Estimated by a model fitted to DFT

With ML-predicted r2SCAN+rVV10, we obtain for Pm$\bar{3}$m LaCd (110) on a C2/m Sr$_{2}$Ru$_{3}$O$_{10}$ (100) substrate a separation work of 3.7 J/m^2. With ML-predicted r2SCAN+rVV10, we obtain for P6$_{3}$/mmc nickel arsenide (10$\bar{1}$0) on a Cmcm CaPtO$_{3}$ (110) substrate (remark: this method failed a lab check: work of separation) a separation work of 2.21 J/m^2. With ML-predicted r2SCAN+rVV10, we obtain for P4/mcc niobium tetratelluride (111) on a Fd$\bar{3}$m SrPd$_{2}$ (111) substrate a separation work of 1.94 J/m^2. With ML-predicted r2SCAN+rVV10, we obtain for P6/mmm zirconium diboride (0001) on a P6$_{2}$22 tantalum digermanide (0001) substrate a separation work of 4.35 J/m^2. Calculations on Fm$\bar{3}$m yttrium dihydride (111) on a Fm$\bar{3}$m potassium selenide (110) substrate with ML-predicted r2SCAN+rVV10 (remark: this method failed a lab check: work of separation) yield a separation work of 0.5 J/m^2. Calculations on I4$_{1}$/amd yttrium disilicide (103) on a R3m IGZO (11$\bar{2}$0) substrate with ML-predicted r2SCAN+rVV10 (remark: this method failed a lab check: work of separation) yield a separation work of 1.46 J/m^2. With ML-predicted r2SCAN+rVV10, we obtain for P4/nmm lanthanum copper oxysulfide (001) on an I4$_{1}$/a calcium molybdate (001) substrate a separation work of 0.75 J/m^2. With ML-predicted r2SCAN+rVV10, we obtain for Fm$\bar{3}$m calcium (110) on a P4mm barium titanate (110) substrate (remark: this method failed a lab check: work of separation) a separation work of 1.97 J/m^2. With ML-predicted r2SCAN+rVV10, we obtain for Fm-3m HoTe(100) on Pnma PtSi(100) a separation work of 1.85 J/m^2. Calculations on Im$\bar{3}$m tungsten (110) on a Pm$\bar{3}$m LaZn (110) substrate with ML-predicted r2SCAN+rVV10 yield a separation work of 3.26 J/m^2. Calculations on Pm$\bar{3}$m FeCo (110) on a Pm$\bar{3}$m BaNbO$_{3}$ (110) substrate with ML-predicted r2SCAN+rVV10 yield a separation work of 2.21 J/m^2. Calculations on P4/mmm CuAu (110) on a P4/mbm yttrium tetraboride (100) substrate with ML-predicted r2SCAN+rVV10 yield a separation work of 2.72 J/m^2. With ML-predicted r2SCAN+rVV10, we obtain for I4/mmm titanium trialuminide (101) on a P6$_{3}$/mmc niobium gallium carbide (0001) substrate a separation work of 3.95 J/m^2. Calculations on Pnnm chromium tetraboride (001) on a Pmc2$_{1}$ AlInN$_{2}$ (010) [wurtzite (10-10)] substrate with ML-predicted r2SCAN+rVV10 (remark: this method failed a lab check: work of separation) yield a separation work of 2.43 J/m^2. Calculations on P4/nmm Bi$_{2}$OS$_{2}$ (001) on a P$\bar{4}$2$_{1}$m barium tritelluride (001) substrate with ML-predicted r2SCAN+rVV10 yield a separation work of 0.24 J/m^2. Calculations on P-6m2 WC(10-11) on Pnma TcP3(100) with ML-predicted r2SCAN+rVV10 (remark: this method failed a lab check: work of separation) yield a separation work of 3.21 J/m^2. With ML-predicted r2SCAN+rVV10, we obtain for Pnma Sr$_{2}$Sn (001) on a Pna2$_{1}$ cadmium diphosphide (100) substrate a separation work of 1.03 J/m^2. Calculations on Im-3m Nb(100) on P-3m1 Ni2In3(01-11) with ML-predicted r2SCAN+rVV10 yield a separation work of 3.05 J/m^2. Calculations on Cmc2$_{1}$ disilicon dinitride oxide (100) on an I4$_{1}$/amd SrCu$_{2}$O$_{2}$ (100) substrate with ML-predicted r2SCAN+rVV10 yield a separation work of 1.56 J/m^2. Calculations on R$\bar{3}$m antimony (0001) on an I4/mcm diiron boride (001) substrate with ML-predicted r2SCAN+rVV10 yield a separation work of 1.95 J/m^2. Calculations on C2 Ni$_{5}$Ge$_{3}$ (100) on a F$\bar{4}$3m ErAuSn (110) substrate with ML-predicted r2SCAN+rVV10 (remark: this method failed a lab check: work of separation) yield a separation work of 2.82 J/m^2. Calculations on P$\bar{6}$m2 tungsten mononitride (0001) on a Fd$\bar{3}$m germanium (111) substrate with ML-predicted r2SCAN+rVV10 (remark: this method failed a lab check: work of separation) yield a separation work of 3.23 J/m^2. Calculations on I4/mcm pentaniobium trisilicide (110) on a P6$_{3}$/mmc beryllium (0001) substrate with ML-predicted r2SCAN+rVV10 yield a separation work of 3.42 J/m^2. With ML-predicted r2SCAN+rVV10, we obtain for R32 nickel subsulfide (21$\bar{3}$1) on a P$\bar{6}$m2 tungsten carbide (11$\bar{2}$0) substrate a separation work of 2.51 J/m^2. With ML-predicted r2SCAN+rVV10, we obtain for Cmc2$_{1}$ tungsten diphosphide (021) on a P6$_{3}$mc gallium nitride (10$\bar{1}$0) substrate (remark: this method failed a lab check: work of separation) a separation work of 1.82 J/m^2. Calculations on Pnma ZrPtGe (001) on a P$\bar{3}$m1 neodymium oxyselenide (0001) substrate with ML-predicted r2SCAN+rVV10 (remark: this method failed a lab check: work of separation) yield a separation work of 1.73 J/m^2. Calculations on R$\bar{3}$m PtTe (0001) on a Cmcm YGe$_{3}$ (001) substrate with ML-predicted r2SCAN+rVV10 yield a separation work of 1.04 J/m^2. Calculations on Pm-3m Pd3Sn(111) on P-3m1 Ba5Ta4O15(0001) with ML-predicted r2SCAN+rVV10 (remark: this method failed a lab check: work of separation) yield a separation work of 0.76 J/m^2. With ML-predicted r2SCAN+rVV10, we obtain for Im$\bar{3}$m sodium (110) on a R$\bar{3}$m antimony telluride (0001) substrate (remark: this method failed a lab check: work of separation) a separation work of 0.83 J/m^2. Calculations on Pm$\bar{3}$m YbHg (110) on a Fm$\bar{3}$m cesium hexachloroplatinate (110) substrate with ML-predicted r2SCAN+rVV10 (remark: this method failed a lab check: work of separation) yield a separation work of 1.58 J/m^2. With ML-predicted r2SCAN+rVV10, we obtain for Fm$\bar{3}$m lanthanum dihydride (110) on a Pnma Pt$_{2}$Ge$_{3}$ (201) substrate a separation work of 1.83 J/m^2. Calculations on P4/mmm SrNb$_{4}$O$_{6}$ (001) on a P4$_{1}$2$_{1}$2 Ti$_{5}$Si$_{4}$ (001) substrate with ML-predicted r2SCAN+rVV10 yield a separation work of 1.87 J/m^2.